Estimated by a model fitted to DFT

ML-predicted HSE predicts that a silicon dopant on an oxygen site next to a fluorine interstitial defect (Si_O–F_i) in monoclinic hafnium dioxide [No. 14] has an E_bind for neutral pair from neutral constituents (isolated defects minus complex) of 3.48 eV.